ML estimates for known or invented materials (not first-principles results).

We ran ML-r²SCAN+U shifted to the HSE06 gap on NiSn3(AsO4)4 (Pm) and found that its birefringence value (Δn) at λ = 589 nm is 0.10.

When Mg5O4S (Immm) is calculated with ML-r²SCAN shifted to the HSE06 gap, the birefringence value (Δn) at λ = 589 nm is 0.015.

When Bi2(SO4)3 (R-3) is calculated with an ML model of an independent-particle absorption spectrum (r²SCAN, shifted to HSE06's gap), the birefringence value (Δn) at λ = 589 nm is 0.007.

We ran ML-r²SCAN shifted to the HSE06 gap on YBi2O4F (P4/mmm) and found that its birefringence value (Δn) at λ = 589 nm is 0.09.

When the aluminum sulfide Al7S10 (R32) is calculated with ML-r²SCAN shifted to the HSE06 gap, the birefringence value (Δn) at λ = 589 nm is 0.012.

We ran ML-r²SCAN+U shifted to the HSE06 gap on AlFe2Ge3WO13 (P-1) and found that its birefringence value (Δn) at λ = 589 nm is 0.20.

We ran ML-r²SCAN shifted to the HSE06 gap on Fr2OsO2F4 (C2/m) and found that its birefringence value (Δn) at λ = 589 nm is 0.4.

When francisite-type BiCu3O2(SeO3)2Br is calculated with ML-r²SCAN+rVV10 shifted to the HSE06 gap, the birefringence value (Δn) at λ = 589 nm is 0.12.

When the yttrium silver tin selenide YAgSnSe3 (Cmcm) is calculated with ML-r²SCAN shifted to the HSE06 gap, the birefringence value (Δn) at λ = 589 nm is 0.4.

We ran ML-r²SCAN shifted to the HSE06 gap on the copper silver sulfide Cu3AgS2 (R-3m) and found that its birefringence value (Δn) at λ = 589 nm is 0.25.

When BaLi6YAg13Te9Se3 (Pnma) is calculated with ML-r²SCAN shifted to the HSE06 gap, the birefringence value (Δn) at λ = 589 nm is 0.15.

When Ca2NiSn8PtSe20 (P4/ncc) is calculated with ML-r²SCAN+U shifted to the HSE06 gap, the birefringence value (Δn) at λ = 589 nm is 0.3.

When SrBiO(AsO4) (P-1) is calculated with ML-r²SCAN shifted to the HSE06 gap, the birefringence value (Δn) at λ = 589 nm is 0.07.

When Y2Te5O13 (P-1) is calculated with ML-r²SCAN+rVV10 shifted to the HSE06 gap, the birefringence value (Δn) at λ = 589 nm is 0.12.

We ran ML-r²SCAN shifted to the HSE06 gap + spin-orbit coupling on K2CeSc2S6 (C2/m) and found that its birefringence value (Δn) at λ = 589 nm is 0.4.

When Ba3RaHf2Cl4F12 (Pnma) is calculated with ML-r²SCAN shifted to the HSE06 gap, the birefringence value (Δn) at λ = 589 nm is 0.023.

We ran ML-r²SCAN shifted to the HSE06 gap on Ba2CuSi2O7 (C2/c) and found that its birefringence value (Δn) at λ = 589 nm is 0.06.

When the cesium potassium silver selenide Cs24KAg7Se16 (R3) is calculated with ML-r²SCAN+rVV10 shifted to the HSE06 gap, the birefringence value (Δn) at λ = 589 nm is 0.03.

When RbNpO2(CO3) (Pmn21) is calculated with ML-r²SCAN shifted to the HSE06 gap, the birefringence value (Δn) at λ = 589 nm is 0.11.

We ran ML-r²SCAN shifted to the HSE06 gap + spin-orbit coupling on the silver bismuth molybdenum oxide AgBiMo2O8 (I-4) and found that its birefringence value (Δn) at λ = 589 nm is 0.12.

We ran ML-r²SCAN+rVV10 shifted to the HSE06 gap on Sn9F9Br3 (P-1) and found that its birefringence value (Δn) at λ = 589 nm is 0.6.

When C13H17NO3S3 (P-1) is calculated with ML-r²SCAN+rVV10 shifted to the HSE06 gap, the birefringence value (Δn) at λ = 589 nm is 0.3.

When the silver scandium tin selenide AgScSnSe3 (P21/m) is calculated with ML-r²SCAN+rVV10 shifted to the HSE06 gap, the birefringence value (Δn) at λ = 589 nm is 0.6.

We ran ML-r²SCAN+rVV10 shifted to the HSE06 gap on Sm(NO3)3·6H2O (P-1) and found that its birefringence value (Δn) at λ = 589 nm is 0.12.

We ran ML-r²SCAN shifted to the HSE06 gap on ordered Cd0.5Mg0.5O (Pc) and found that its birefringence value (Δn) at λ = 589 nm is 0.04.

When Ba2HgSbP (Cmc21) is calculated with ML-r²SCAN+rVV10 shifted to the HSE06 gap, the birefringence value (Δn) at λ = 589 nm is 0.6.

When the yttrium indium sulfide YInS3 (P21/c) is calculated with ML-r²SCAN shifted to the HSE06 gap, the birefringence value (Δn) at λ = 589 nm is 0.10.

We ran ML-r²SCAN+U+rVV10 shifted to the HSE06 gap on MgZnH4Pb2Cl16 (P21/c) and found that its birefringence value (Δn) at λ = 589 nm is 0.07.

When the lithium aluminum rhodium oxide Li4AlRh3O8 (R-3m) is calculated with ML-r²SCAN shifted to the HSE06 gap, the birefringence value (Δn) at λ = 589 nm is 0.3.

We ran ML-r²SCAN+rVV10 shifted to the HSE06 gap on CuN4Br12I4 (C2/m) and found that its birefringence value (Δn) at λ = 589 nm is 0.9.

We ran ML-r²SCAN shifted to the HSE06 gap on Sr3GeO4 (Pmn21) and found that its birefringence value (Δn) at λ = 589 nm is 0.07.

When the rubidium manganese plutonium oxide RbMnPuO6 (P312) is calculated with ML-r²SCAN shifted to the HSE06 gap, the birefringence value (Δn) at λ = 589 nm is 0.5.